Estimated by a model fitted to DFT

| formula | method | remark | work of separation [J/m²] |
|---|---|---|---|
| I-42d CdSiAs2(101) on Pm-3m BaZrO3(100) | ML-r2SCAN+rVV10 | - | 0.5 |
| film of tetragonal TiAlN₂(001) [rock salt (100)] on SiC(100) [F4̄3m] | ML-r2SCAN+rVV10 | this method failed a lab check: work of separation | 3.84 |
| film of orthorhombic Ba₂ZnBi₂(010) on cubic Sc₄C₃(100) | ML-r2SCAN+rVV10 | - | 1.14 |
| film of rhombohedral Bi₄Se₃(0001) on tetragonal V₈N(100) | ML-r2SCAN+rVV10 | - | 2.94 |
| Fd-3m LiZn(100) on P213 CoSi(110) | ML-r2SCAN+rVV10 | - | 2.33 |
| film of γ′-Cu₃Al(021) on antiperovskite Ti₃AlN(100) | ML-r2SCAN+rVV10 | - | 3.01 |
| film of cubic FeNi₃(110) on D022 NbGa₃(001) | ML-r2SCAN+rVV10 | - | 4.16 |
| Pnma GaO2H(100) on F-43m CdSe(110) | ML-r2SCAN+rVV10 | - | 0.56 |
| film of B2 PrMg(100) on rock-salt LiH(100) | ML-r2SCAN+rVV10 | this method failed a lab check: work of separation | 0.67 |
| film of orthorhombic Fe₃Al₂Si₄(001) on orthorhombic BaAg₂(112) | ML-r2SCAN+rVV10 | - | 2.13 |
| film of cubic SiGe(110) on orthorhombic CaTiO₃(100) | ML-r2SCAN+rVV10 | - | 1.83 |
| P63/mmc C(0001) on I4/mcm Zr2Ni(110) | ML-r2SCAN+rVV10 | - | 1.68 |
| film of trigonal Ta₂C(0001) on tetragonal TiAl(101) | ML-r2SCAN+rVV10 | - | 4.56 |
| film of hexagonal TaB₂(101̄1) on C15 LuIr₂(110) | ML-r2SCAN+rVV10 | - | 3.99 |
| Au(111) deposited on Zr-terminated CaZrO₃(010) | ML-r2SCAN+rVV10 | this method failed a lab check: a work of adhesion's change between two substrates | 1 |
| film of cubic TiW(111) [bcc (111)] on B2 TbMg(110) | ML-r2SCAN+rVV10 | - | 2.99 |
| film of trigonal TiTe₂(0001) on orthorhombic CoGe₂(111) | ML-r2SCAN+rVV10 | - | 0.62 |
| Ce(001) deposited on Y-terminated YB₂(0001) | ML-r2SCAN+rVV10 | this method has passed no lab check, and failed one on pairs that react | 1.76 |
| Im-3m W(100) on Pm-3m HfRu(110) | ML-r2SCAN+rVV10 | - | 5.28 |
| Ccce AuSn4(001) on Pm-3m AuZn(111) | ML-r2SCAN+rVV10 | - | 1.49 |
| film of tetragonal PdS(001) on pyrite-type RuTe₂(100) | ML-r2SCAN+rVV10 | - | 0.96 |
| Pmmn TaNi3(100) on R-3 Pd20Te7(11-20) | ML-r2SCAN+rVV10 | - | 3.28 |
| film of TaN(101̄0) [P6̄2m] on NaCl-type ThGe(100) | ML-r2SCAN+rVV10 | - | 3.06 |
| film of hexagonal Nb₄AlC₃(0001) on tetragonal CdAs₂(110) | ML-r2SCAN+rVV10 | this method failed a lab check: work of separation | 2.65 |
| film of tetragonal HfH₂(112) on cubic ZrOS(110) | ML-r2SCAN+rVV10 | this method failed a lab check: work of separation | 1.98 |
| film of tetragonal Nb₅Si₃(110) on cubic GeTe(110) | ML-r2SCAN+rVV10 | this method failed a lab check: work of separation | 2.51 |
| film of rhombohedral Ba₂PCl(0001) on monoclinic ZrO₂(110) | ML-r2SCAN+rVV10 | - | 0.42 |
| Ag(111) deposited on ZnTiO₃(101̄4) | ML-r2SCAN+rVV10 | this method failed a lab check: a work of adhesion's change between two substrates | 0.79 |
| Im-3m V(100) on I-42m Ag2ZnSnS4(001) | ML-r2SCAN+rVV10 | this method failed a lab check: work of separation | 3.74 |
| film of tetragonal Rb₂HgO₂(001) on tetragonal GeO₂(100) | ML-r2SCAN+rVV10 | - | 0.31 |
| Au(111) deposited on Mo₂C(111) | ML-r2SCAN+rVV10 | this method has passed no lab check, and failed one on pairs that react | 2.79 |
| film of hexagonal Co(0001) on cubic BaS(100) | ML-r2SCAN+rVV10 | this method failed a lab check: work of separation | 1 |